Machine-learning estimates, not calculations

ML-estimated HSE06 predicts that a pair made of the Ni interstitial and a S substitutional on O (Niᵢ–S_O) in beta-gallium sesquioxide (remark: shallow levels aren't counted) has a double donor level (+1/+2) above Ev of 2.53 eV.
ML-predicted HSE06 gives As on N's site next to P on Al's site in wurtzite AlN (space group P63mc) (remark: shallow levels aren't counted) a transition level (0/+2) above Ev of 3.73 eV.
surrogate HSE06 gives a pair made of a N vacancy and a Na substitutional on Ga (V_N–Na_Ga) in wurtzite gallium mononitride a binding energy (> 0 is attractive) for Na_Ga× + V_N• -> (Na_Ga-V_N)• of 3.04 eV.
estimated HSE06 predicts that Ru migration by the interstitial mechanism in CdTe (space group F-43m) (zinc-blende, charge +3) has a migration barrier of 1.04 eV.
ML-HSE06 gives a pair made of the Fe interstitial and a Zn substitutional on Ge (Feᵢ–Zn_Ge) in zinc-blende Si₀.₅Ge₀.₅ (ordered arrangement of the alloy atoms) a binding energy (> 0 is attractive) for Zn_Ge′′ + Feᵢ• -> (Zn_Ge-Feᵢ)′ of 0.91 eV.
estimated HSE06 gives Mo on In's site next to Mo on In's site in bixbyite In2O3 (space group Ia-3) a binding energy (> 0 is attractive) for Mo_In•• + Mo_In•• -> (Mo_In-Mo_In)•••• of -1.11 eV.
ML-r2SCAN gives interstitial Ge diffusion in aluminum(III) oxide (space group C2/m, No. 12) (θ-phase, q = +2) a migration barrier of 0.91 eV.
ML-predicted HSE06 predicts that a pair made of a Hf self-interstitial and an Y substitutional on Hf (Hfᵢ–Y_Hf) in monoclinic hafnium(IV) oxide has a binding energy (> 0 is attractive) for neutral pair from neutral constituents of 4.94 eV.
ML-estimated HSE06 gives B migration by the interstitial mechanism in GaSb (space group F-43m) (zinc-blende, charge -1) a migration barrier of 0.8 eV.
surrogate HSE06 predicts that C on O's site next to Ga on Ti's site in tetragonal SrTiO3 (space group I4/mcm) has a binding energy (> 0 is attractive) for C_O′′ + Ga_Ti′ -> (C_O-Ga_Ti)′′′ of 0.02 eV.
ML-predicted HSE06 gives a pair made of the N interstitial and a Re substitutional on In (Nᵢ–Re_In) in zinc-blende indium monophosphide (space group F4̄3m, No. 216) a binding energy (> 0 is attractive) for Re_In× + Nᵢ′ -> (Re_In-Nᵢ)′ of 0.82 eV.
estimated HSE06 predicts that vacancy-mediated Cd diffusion on the Si sublattice in carborundum (space group P6₃mc, No. 186) (4H, q = -1) has a migration barrier of 3.97 eV.